Estimates, from a fitted model

For each compound: ML-estimated band gap [electron-volts]; ML-estimated bulk modulus [GPa]; ML-estimated Debye temperature θ_D [K]; ML-estimated melting point [K]; ML-estimated enthalpy of formation [eV per atom]
Ba$_{2}$HfCu$_{2}$Te$_{5}$ 0.81 37.9 182 1462 -1.1
CrGeSe$_{3}$ 0.99 41.0 233 1134 -0.54
Sc$_{8}$Cr$_{2}$WO$_{18}$ 2.89 183 597 2262 -3.4
LaAlP$_{5}$Br$_{16}$ 3.00 11.8 134 495 -0.9
Cd3Sb1.8As0.2 0.22 46.5 153 774 -0.08
MgLa3O6 5.11 129 410 2281 -3.6
Cs$_{2}$Cr$_{2}$O$_{7}$ 2.42 17.4 182 725 -2.0
Hg$_{3}$Te$_{2}$Br$_{0.01}$Cl$_{1.99}$ 2.64 24.4 115 706 -0.50
HoNi₀.₉₂Sb₀.₉₅Bi₀.₀₅ 0.12 99 315 1782 -1.0
SrY$_{4}$Ti$_{4}$O$_{15}$ 3.67 189 583 2070 -3.6
Tl$_{2}$In$_{0.3}$Al$_{0.7}$GaTe$_{4}$ 1.08 22.6 146 1020 -0.46
O$_{2}$NCl 3.63 8.5 182 220 -0.10
Cs3PMo3O13 3.12 29.7 232 999 -2.2
HgTe$_{2}$ 0.84 30.4 143 760 -0.11
LaV$_{2}$GdO$_{8}$ 3.48 111 371 1857 -3.2
KGdCdS$_{3}$ 3.35 36.2 226 1434 -1.7
Rb$_{2}$CuSnTe$_{4}$ 0.77 17.5 143 870 -0.64
SrAl2Se3O 4.09 44.1 272 1434 -1.9
K$_{4}$Sb$_{3}$H$_{3}$F$_{16}$ 5.66 18.0 221 537 -2.4
Lu$_{0.9}$Dy$_{0.1}$MnO$_{3}$ 1.19 177 437 2112 -3.0
K0.01Rb0.99GdZnS3 3.60 34.5 231 1503 -1.8
Mg$_{0.15}$Ca$_{0.85}$GeP$_{2}$ 1.78 58 345 1252 -0.62
GaP0.74Sb0.26 1.75 78 379 1354 -0.41
Sb5BrO7 2.87 30.1 228 936 -1.4